Neural-network predictions for real and hypothetical materials (not simulated directly):

Within ML-r2SCAN+rVV10, rhombohedral LiClF [R-3m] is found to have a predicted smallest direct band-gap energy Eg,dir of 2.6 eV.
trigonal LiNaTeBr6 [P-31m] was studied in ML-HSE06, where its predicted smallest direct band-gap energy Eg,dir equals 3.2 eV.
Within ML-r2SCAN+rVV10, orthorhombic Gd2Ca2O5 [Cmcm] is found to have a predicted smallest direct band-gap energy Eg,dir of 3.7 eV.
Within ML-HSEsol, monoclinic SnGa2ZnN4 [Pc] is found to have a predicted smallest direct band-gap energy Eg,dir of 2.1 eV.